Estimated by a model fitted to DFT

Formula, Method, Work of separation [J/m²]
Pnma NiSi(111) covered by Cmce Ga(001), ML-predicted r2SCAN+rVV10, 2.54